Estimates from a network trained on simulations:

| formula | space group | method | result |
|---|---|---|---|
| monoclinic Hf2 O5 V1 | C2/c | ML-r2SCAN, quasi-harmonic to first order | r2SCAN-calculated average linear thermal expansivity at T = 300 K 5.0 ppm/°C |
| Fe5RhB2O12 | P21/m | ML-r2SCAN, quasi-harmonic to first order | r2SCAN-calculated average linear thermal expansivity at T = 300 K 5.3 ppm/°C |
| CaLuF5 | C2/c | ML-r2SCAN+rVV10, quasi-harmonic to first order | r2SCAN-calculated average linear thermal expansivity at T = 300 K 13.4 ppm/°C |
| orthorhombic Cr2 O4 Pb1 | Pmmn | ML-r2SCAN+U | direction-averaged coefficient of linear thermal expansion (CLTE) at 300 K 6.4 ppm/°C |